Lanthanum on the cadmium site in orthorhombic CdGeAsP (I212121, #24) (in the growth that favours it most) was studied in ML-r²SCAN with HSE06 band edges (remark: further charges may be stable), where its ΔHf (EF = E_VBM + Eg/2) equals 1.96 eV.
Within ML-r²SCAN with HSE06 band edges, a calcium interstitial in trigonal CaAs2O6 (P-31m, #162) (in the growth that favours it most) (remark: further charges may be stable) is found to have a ΔHf (EF = E_VBM + Eg/2) of 3.33 eV.
Within ML-r²SCAN with HSE06 band edges, a zirconium monovacancy in orthorhombic Ba3Zr2O7 (Fmm2, #42) (in the growth that favours it most) (remark: further charges may be stable) is found to have a ΔHf (EF = E_VBM + Eg/2) of 2.02 eV.
N on Si's site in Ti2Pt2SnSi (Pm) (in the growth that favours it most) was studied in ML-r²SCAN with HSE06 band edges (remark: further charges may be stable), where its ΔHf (EF = E_VBM + Eg/2) equals 5.51 eV.
A phosphorus monovacancy in orthorhombic ordered In0.2Al0.8P (Imm2, #44) (in the growth that favours it most) was studied in ML-r²SCAN with HSE06 band edges (remark: further charges may be stable), where its ΔHf (EF = E_VBM + Eg/2) equals 2.56 eV.
Ga vacancy in YGaP2 (I-42d) (in the growth that favours it most) was studied in ML-r²SCAN with HSE06 band edges (remark: further charges may be stable), where its ΔHf (EF = E_VBM + Eg/2) equals 1.84 eV.
Within ML-r²SCAN with HSE06 band edges, a niobium-on-strontium antisite in triclinic SrNbO4 (P-1, #2) (in the growth that favours it most) (remark: further charges may be stable) is found to have a ΔHf (EF = E_VBM + Eg/2) of 1.55 eV.
Within an ML model of the study of a defect (r²SCAN+rVV10, against HSE06's band edges), an interstitial hydrogen atom in trigonal Bi4SiSe7 (P-3m1, #164) (remark: further charges may be stable) is found to have a ΔEf of the defect at midgap under optimal growth conditions for its formation of 0.83 eV.
Within an ML model of the study of a defect (r²SCAN, against HSE06's band edges), germanium on the vanadium site in triclinic Ba2V2O7 (P-1, #2) (remark: further charges may be stable) is found to have a ΔEf of the defect at midgap under optimal growth conditions for its formation of 0.99 eV.
An interstitial hydrogen atom in orthorhombic Na2SiO3 (Cmc21, #36) was studied in an ML model of the study of a defect (r²SCAN, against HSE06's band edges) (remark: further charges may be stable), where its ΔEf of the defect at midgap under optimal growth conditions for its formation equals 1.33 eV.
Within ML-r²SCAN with HSE06 band edges, Gd on Sr's site in Sr3GeO (Pnma) (in the growth that favours it most) (remark: further charges may be stable) is found to have a ΔHf (EF = E_VBM + Eg/2) of 0.28 eV.
An interstitial neon atom in rhombohedral ordered In1.5Al0.5O3 (R-3, #148) was studied in an ML model of the study of a defect (r²SCAN, against HSE06's band edges) (remark: further charges may be stable), where its ΔEf of the defect at midgap under optimal growth conditions for its formation equals 2.20 eV.
A copper interstitial in rhombohedral Na3Cu3As2 (R-3m, #166) (in the growth that favours it most) was studied in ML-r²SCAN with HSE06 band edges (remark: further charges may be stable), where its ΔHf (EF = E_VBM + Eg/2) equals 1.16 eV.
Within ML-r²SCAN with HSE06 band edges, Li vacancy in K2Li2PaS4 (C2/m) (in the growth that favours it most) (remark: further charges may be stable) is found to have a ΔHf (EF = E_VBM + Eg/2) of 0.05 eV.
C on O's site in Dy2O3 (C2/m) (in the growth that favours it most) was studied in ML-r²SCAN with HSE06 band edges (remark: further charges may be stable), where its ΔHf (EF = E_VBM + Eg/2) equals 2.98 eV.
A tin-on-boron antisite in tetragonal CdB2SnAs4 (I-42m, #121) (in the growth that favours it most) was studied in ML-r²SCAN+rVV10 with HSE06 band edges (remark: further charges may be stable), where its ΔHf (EF = E_VBM + Eg/2) equals 1.18 eV.
Yttrium on the aluminum site in tetragonal Al2GeTe (I-42d, #122) was studied in an ML model of the study of a defect (r²SCAN+rVV10, against HSE06's band edges, with one trapped carrier's self-interaction removed) (remark: further charges may be stable), where its ΔEf of the defect at midgap under optimal growth conditions for its formation equals 2.48 eV.
Interstitial O in Na14Sr2O9 (P-3) (in the growth that favours it most) was studied in ML-r²SCAN with HSE06 band edges (remark: further charges may be stable), where its ΔHf (EF = E_VBM + Eg/2) equals 0.87 eV.
Barium on the potassium site in α-NaFeO2-type KBiS2 (in the growth that favours it most) was studied in ML-r²SCAN+rVV10 with HSE06 band edges (remark: further charges may be stable), where its ΔHf (EF = E_VBM + Eg/2) equals -0.30 eV.
A scandium-on-gallium antisite in orthorhombic Ba2ScGaO5 (Imma, #74) (in the growth that favours it most) was studied in ML-r²SCAN with HSE06 band edges (remark: further charges may be stable), where its ΔHf (EF = E_VBM + Eg/2) equals 0.37 eV.
Within ML-r²SCAN with HSE06 band edges, interstitial O in MgPtAu4Sc2O8 (P-1) (in the growth that favours it most) (remark: further charges may be stable) is found to have a ΔHf (EF = E_VBM + Eg/2) of 1.18 eV.
Within ML-r²SCAN with HSE06 band edges, silicon on the selenium site in trigonal Mg3In2Se6 (P-3m1, #164) (in the growth that favours it most) (remark: further charges may be stable) is found to have a ΔHf (EF = E_VBM + Eg/2) of 2.31 eV.
Within ML-r²SCAN with HSE06 band edges, nitrogen on the oxygen site in monoclinic Zn3Mo2O9 (P21/m, #11) (in the growth that favours it most) (remark: further charges may be stable) is found to have a ΔHf (EF = E_VBM + Eg/2) of 2.99 eV.
Within an ML model of the study of a defect (r²SCAN, against HSE06's band edges), Cu on Zn's site in Zn2Si2SbAs3 (C2) (remark: further charges may be stable) is found to have a ΔEf of the defect at midgap under optimal growth conditions for its formation of 0.22 eV.